{"compound": "Ti3InN(110)/ZnAl2Te4(001) Schottky contact", "method": "ML-r²SCAN+rVV10 with HSE06 band edges", "remark": "this method failed a lab check", "n-type SBH [eV]": 1.0}